Surrogate-model predictions

hafnium titanium yttrium oxynitride glass (Hf₀.₈₄Ti₀.₀₉Y₀.₀₇O₁.₁₃N₀.₅₅₇) by ML-r2SCAN+rVV10 (remark: a learned potential made the glass) -> Young's modulus (Y) 158 GPa
Ti₂Ge₉Bi (P4/mmm, No. 123), neutral V_Ge, germanium-rich environment by ML-r²SCAN -> ΔEf -0.1 eV
film of HfTi on HfO₂, with 4.5 O/nm² at the interface by ML-r²SCAN (remark: a learned potential made the glass) -> unrelaxed work of separation 3.7 J/m²
amorphous Hf60Zr31W9 oxide by ML-r2SCAN with HSE06's shift (remark: a learned potential made the glass; this method failed a lab check) -> estimated optical band gap Eg from the Tauc plot 4.4 eV